| Compound | Space group | Functional | Vibrational free energy (600 K) [meV/atom] |
|---|---|---|---|
| SrGa4O7 | Pmn21 | ML-r²SCAN | -62 |
| Rb₂CaH₄ | C2 | ML-r²SCAN | -56 |
| ScFe₄GeAsO₁₁ | P2₁ | ML-r²SCAN | -35 |
| ScCrGa₄Te₄Se₄ | Pmm2 | ML-r²SCAN | -188 |
| Hf₅O₆ | P3̄m1 | ML-r2SCAN+rVV10 | -70 |
| NiZn2Y9 | P321 | ML-r2SCAN+U | -213 |
| RbZrO2 | Cmcm | ML-r²SCAN | -107 |
| Ca₄HfZrNi₄Se₁₀ | I4/mmm | ML-r²SCAN | -178 |
| NiAu₂O₄ | I4₁/amd | ML-r²SCAN | -69 |
| NaLiAlFeO₄ | C2/c | ML-r²SCAN | -24 |
| La₂CaMnO₆ | P1̄ | ML-r2SCAN+U | -65 |
| GdOI | P4/nmm | ML-r2SCAN+rVV10 | -153 |
| SrAu₂GeSe₄ | I222 | ML-r2SCAN+rVV10 | -224 |
| HfAl₁₀Cr₂Ru₁₀ | R3̄m | ML-r²SCAN | -99 |
| BaAg8S5 | P21/m | ML-r²SCAN | -225 |
| Na5Y15Mn5S21O14 | P63 | ML-r²SCAN | -105 |
| Ca₁₂Mn₄Se₅S₁₅ | P2₁/c | ML-r2SCAN+rVV10 | -137 |
| Mn₃(CO₃)₂ | P1̄ | ML-r2SCAN+rVV10 | -14 |
| ZrSbSe₂ | I4/mcm | ML-r²SCAN | -197 |
| Sr₂BiFeO₆ | Fm3̄m | ML-r2SCAN+U | -92 |
| RaAu₂(SO₄)₄ | C2/m | ML-r²SCAN | -26 |
| Cs₂LiF₃ | C2/m | ML-r²SCAN | -168 |
| Li₃GaMo₂O₆(VO₄)₂ | P1̄ | ML-r²SCAN | -36 |
| Cs₃Rb₃B₂₀Mo₂₀ | Pm3̄m | ML-r²SCAN | -65 |
| FrCe2MoPtBr11 | P-31m | ML-r2SCAN+U+rVV10 | -249 |
| Sr₆SiSn₂ | Fm3̄m | ML-r²SCAN | -237 |
| Ra₂ZnTeO₆ | P2₁/c | ML-r²SCAN | -94 |
| Nb₂Cu₃ | Cmcm | ML-r²SCAN | -146 |
| Sr3Ca2Cd4Sb6 | Pca21 | ML-r²SCAN | -230 |
| Zn₂AlCr₃Se₈ | R3̄m | ML-r²SCAN | -142 |
| BiLiO₃ | P2₁/c | ML-r²SCAN | -53 |
| AgCuSnSe₃ | P4/nmm | ML-r²SCAN | -227 |